{"compound": "CsTe₅As₃", "space_group": "No. 12", "method": "ML-r2SCAN+rVV10", "CBM effective mass [m_e]": 0.243}
{"compound": "Na₂Ce₂TiGeO₆(ZrO₃)₂", "space_group": "No. 2", "method": "ML-r2SCAN+U", "CBM effective mass [m_e]": 3.2}
{"compound": "LuCoO₃", "space_group": "No. 62", "method": "ML-r2SCAN", "CBM effective mass [m_e]": 1.53}
{"compound": "LiSrIBr2", "space_group": "P21/m", "method": "ML-r2SCAN+rVV10", "CBM effective mass [m_e]": 0.53}
{"compound": "MgCd3Br8", "space_group": "R-3m", "method": "ML-r2SCAN+rVV10", "CBM effective mass [m_e]": 0.32}
{"compound": "NaEuMo₂O₈", "space_group": "No. 82", "method": "ML-r2SCAN", "CBM effective mass [m_e]": 28}
{"compound": "Cs6B3Br14", "space_group": "P1", "method": "ML-r2SCAN+U+rVV10", "CBM effective mass [m_e]": 8.4}
{"compound": "MgAl₂CS₂", "space_group": "No. 164", "method": "ML-r2SCAN+rVV10", "CBM effective mass [m_e]": 0.45}
{"compound": "BaY₂CuO₅", "space_group": "No. 62", "method": "ML-r2SCAN+U", "CBM effective mass [m_e]": 16.5}
{"compound": "Tl6OsI10", "space_group": "P-1", "method": "ML-r2SCAN+rVV10", "CBM effective mass [m_e]": 5.4}
{"compound": "LuSc₃N₄", "space_group": "No. 13", "method": "ML-r2SCAN", "CBM effective mass [m_e]": 0.236}
{"compound": "YPaTe₄", "space_group": "No. 12", "method": "ML-r2SCAN+rVV10", "CBM effective mass [m_e]": 6.2}
{"compound": "SnI4", "space_group": "P21/c", "method": "ML-r2SCAN+rVV10", "CBM effective mass [m_e]": 1.27}
{"compound": "Rb₂ZnSnS₄", "space_group": "No. 82", "method": "ML-r2SCAN", "CBM effective mass [m_e]": 0.35}
{"compound": "Tl2HfBr4Cl2", "space_group": "C2/m", "method": "ML-r2SCAN+rVV10", "CBM effective mass [m_e]": 1.33}
{"compound": "Ba₅Bi₆O₁₄", "space_group": "No. 36", "method": "ML-r2SCAN", "CBM effective mass [m_e]": 0.92}
{"compound": "ordered Zn₀.₇₅Cd₀.₂₅Te₀.₁₂₅S₀.₈₇₅", "space_group": "No. 12", "method": "ML-r2SCAN", "CBM effective mass [m_e]": 0.195}
{"compound": "C₁₄H₁₆N₄Se₃", "space_group": "No. 2", "method": "ML-r2SCAN+rVV10", "CBM effective mass [m_e]": 4.2}
{"compound": "ordered Li₆Ca₅As₀.₅P₆.₅", "space_group": "No. 146", "method": "ML-r2SCAN", "CBM effective mass [m_e]": 0.78}
{"compound": "Ti2SbPO7", "space_group": "Cm", "method": "ML-r2SCAN+U", "CBM effective mass [m_e]": 4.5}
{"compound": "NaNbN2", "space_group": "R-3m", "method": "ML-r2SCAN", "CBM effective mass [m_e]": 0.65}
{"compound": "Au₆Se₄S₂O₂₁", "space_group": "No. 146", "method": "ML-r2SCAN", "CBM effective mass [m_e]": 1.27}
{"compound": "Fr₆HCl₃Br₂", "space_group": "No. 12", "method": "ML-r2SCAN+rVV10", "CBM effective mass [m_e]": 0.50}
{"compound": "TlSbOCl₄", "space_group": "No. 12", "method": "ML-r2SCAN+rVV10", "CBM effective mass [m_e]": 0.79}
{"compound": "GdY₂Bi₂Se₂I₅", "space_group": "No. 25", "method": "ML-r2SCAN+rVV10", "CBM effective mass [m_e]": 0.68}
{"compound": "C14H18N12NiO8", "space_group": "P-1", "method": "ML-r2SCAN+rVV10", "CBM effective mass [m_e]": 10.7}
{"compound": "Mg9Te8Se", "space_group": "P21/c", "method": "ML-r2SCAN+rVV10", "CBM effective mass [m_e]": 0.262}
{"compound": "Er₂Si₂O₇", "space_group": "No. 227", "method": "ML-r2SCAN, without spin-orbit coupling, over all directions", "CBM effective mass [m_e]": 0.71}
{"compound": "Na2NiMoWO8", "space_group": "C2/c", "method": "ML-r2SCAN+U", "CBM effective mass [m_e]": 7.7}
{"compound": "CsKWICl5", "space_group": "I4/mmm", "method": "ML-r2SCAN+U+rVV10", "CBM effective mass [m_e]": 3.4}
{"compound": "FrTa(AsO₄)₂", "space_group": "No. 12", "method": "ML-r2SCAN", "CBM effective mass [m_e]": 1.04}
{"compound": "C₈H₁₃ClN₂O₄Pd", "space_group": "No. 11", "method": "ML-r2SCAN+rVV10", "CBM effective mass [m_e]": 12.1}